Si0.7Zr0.3O0.528N0.981 glass / ML-r²SCAN+rVV10 (remark: a learned potential made the glass) / mass density ρ_m: 3.76 g/cm^3
amorphous La63Si19Hf18 oxynitride with 67% N / ML-r²SCAN+rVV10 (remark: a learned potential made the glass) / mass density ρ_m: 6.49 g/cm^3
(Al2O3)0.721(SnO2)0.198(In2O3)0.081 glass / ML-r²SCAN+rVV10 (remark: a learned potential made the glass) / mass density ρ_m: 4.08 g/cm^3
In5Te95 glass (at.%) / ML-r²SCAN+rVV10 (remark: a learned potential made the glass) / mass density ρ_m: 5.79 g/cm^3
Ag8Ge15As38Se39 glass (at.%) / ML-r²SCAN+rVV10 (remark: a learned potential made the glass) / mass density ρ_m: 4.99 g/cm^3
Ge25As17Te20Se38 glass (at.%) / ML-r²SCAN+rVV10 (remark: a learned potential made the glass) / mass density ρ_m: 4.68 g/cm^3
amorphous Sn53Al38Ge9 oxide / ML-r²SCAN+rVV10 (remark: a learned potential made the glass) / mass density ρ_m: 5.41 g/cm^3
Fe30Co27B43 glass (at.%) / ML-r²SCAN (remark: a learned potential made the glass) / mass density ρ_m: 7.18 g/cm^3
Si0.95Al0.05O0.122N1.235 glass / ML-r²SCAN+rVV10 (remark: a learned potential made the glass) / mass density ρ_m: 3.02 g/cm^3
Al0.43Ba0.35Si0.22O0.763N0.448 glass / ML-r²SCAN+rVV10 (remark: a learned potential made the glass) / mass density ρ_m: 4.13 g/cm^3
(SnO2)0.5(Bi2O3)0.136(TeO2)0.193(HfO2)0.17 glass / ML-r²SCAN+rVV10 (remark: a learned potential made the glass) / mass density ρ_m: 7.16 g/cm^3
(Al2O3)0.575(BaO)0.425 glass / ML-r²SCAN+rVV10 (remark: a learned potential made the glass) / mass density ρ_m: 3.80 g/cm^3